Machine-learning estimates, not calculations

With surrogate HSE06, we obtain for Cd on Si's site next to Zn on Si's site in quartz (SiO2) (P3221) a binding energy (positive if they attract) (Cd_Si(0) + Zn_Si(0) → Cd_Si–Zn_Si(0)) of 1.92 eV. With surrogate HSE06, we obtain for substitutional Zn on the In site paired with the Te_O substitutional defect at nearest-neighbour distance in c-In2O3 a binding energy, neutral complex from neutral partners of 1.67 eV. Calculations on a nearest-neighbor pair of a Na atom at an interstitial site and substitutional S on the O sublattice in monoclinic HfO2 with ML-predicted HSE06 yield a binding energy (positive if they attract) (S_O(+6) + Na_i(+1) → S_O–Na_i(+7)) of -1.12 eV. With ML-predicted HSE06, we obtain for the first-neighbour pair formed by substitutional Sn on the Si site and Be at an interstitial site in silicon a binding energy in the neutral charge state of 0.24 eV. With ML-predicted HSE06, we obtain for Mg occupying one Hf site directly beside the Zr vacancy in HfZrO4 (Pc) (an ordered alloy) a Fermi-level-dependent binding energy at mid-gap of -0.91 eV. With estimated HSE06, we obtain for the Br_O-Ga_Ti complex in anatase TiO2 a binding energy evaluated at the conduction band's bottom of 0.49 eV. With ML-estimated HSE06, we obtain for Nb on the Zn site next to a Zn atom at an interstitial site in wurtzite ZnO (P63mc) a binding energy evaluated at the valence band's top of -2.25 eV. Calculations on a nearest-neighbor pair of a F interstitial and B on the N site in h-BN (P63/mmc) with ML-estimated HSE06 yield a fixed-charge binding energy for B_N(0) + F_i(+1) → B_N–F_i(+1) of 3.08 eV. Calculations on Ca at a site normally held by Zr directly beside As occupying one O site in monoclinic ZrO2 with ML-HSE06 yield a binding energy (positive if they attract) (As_O(+5) + Ca_Zr(-2) → As_O–Ca_Zr(+3)) of 2.82 eV. With ML-predicted HSE06, we obtain for substitutional O on the Se site in the first coordination shell of one La atom in place of a host W atom in 2H-WSe2 (P63/mmc) a binding energy with pair and constituents neutral of 1.01 eV. With estimated HSE06, we obtain for a Li atom occupying an Al site next to a Fe atom at an interstitial site in α-Al2O3 a complex binding energy with E_F at mid-gap of 1.63 eV. With ML-estimated HSE06, we obtain for a single Lu atom replacing Si in the first coordination shell of the Ti_Si substitutional defect in 4H-SiC a fixed-charge binding energy for Lu_Si(+1) + Ti_Si(0) → Lu_Si–Ti_Si(+1) of 0.14 eV.